ML-r2SCAN with HSE06 band edges predicts that a $\mathrm{V_{Te}}$ center in Sc$_2$Zn$_3$Si$_3$Ag$_6$Te$_{15}$ (P$\bar{1}$) (in the growth that favours it most) (remark: further charges may be stable) has an E$_{form}$ (E$_F$ at midgap) of 1.93 eV.
ML-r2SCAN with HSE06 band edges predicts that Ge on P's site in IrPTe (Pbca) (in the growth that favours it most) (remark: further charges may be stable) has an E$_{form}$ (E$_F$ at midgap) of 0.33 eV.